Surrogate-model predictions

β-Si3N4, single Hf atom replacing Si and the Sr_Si substitutional defect side by side
functional: ML-HSE06
remark: shallow levels aren't counted
ε(+1/0) above the valence band maximum: 0.49 eV

tetragonal SrTiO3 [I4/mcm], Be_Sr substitutional defect immediately neighbouring substitutional Ni on the Sr site
functional: ML-predicted HSE06
remark: shallow levels aren't counted
ε(+1/0) − E_V: 0.53 eV

bixbyite In2O3, interstitial C next to interstitial O
functional: ML-HSE06
remark: shallow levels aren't counted
transition level above valence band (+4/+2): 0.87 eV

C [Fd-3m], single Al atom replacing C adjacent to the Mn-on-C substitution
functional: estimated HSE06
remark: shallow levels aren't counted
ε(0/-1) above the valence band maximum: 4.21 eV

wurtzite GaN, Fe_Ga-Ga_i pair
functional: ML-predicted HSE06
remark: shallow levels aren't counted
+2/0 charge-state transition energy above the VBM: 2.62 eV

β-Ga2O3, N_O-Cr_i pair
functional: surrogate HSE06
remark: shallow levels aren't counted
+4/+2 thermodynamic level (from VBM): 0.8 eV

zinc-blende ZnS, first-neighbour pair formed by C on the Zn sublattice and Sc at a site normally held by Zn
functional: ML-HSE06
remark: shallow levels aren't counted
+1/-1 charge-state transition energy above the VBM: 2.44 eV

wurtzite AlN [P63mc], La_Al-V_Al complex
functional: ML-estimated HSE06
remark: shallow levels aren't counted
+1/0 level relative to the VBM: 1.15 eV

zinc-blende GaAs, O occupying one As site paired with O at a site normally held by As at nearest-neighbour distance
functional: ML-HSE06
remark: shallow levels aren't counted
+2/0 level, VBM-referenced: 0.48 eV

rutile GeO2 [P42/mnm], substitutional Mg on the Ge sublattice beside La at a Ge site
functional: ML-HSE06
remark: shallow levels aren't counted
ε(0/-1) − E_V: 1.14 eV

bulk hexagonal BN, yttrium at a boron site beside boron substituting for nitrogen
functional: estimated HSE06
remark: shallow levels aren't counted
position of the +2/+1 level above the VBM: 0.93 eV

Cu2O [Pn-3m], interstitial Na atom and Ti on the Cu sublattice on neighbouring sites
functional: surrogate HSE06
remark: shallow levels aren't counted
E(+1/0) − E_VBM: 1.41 eV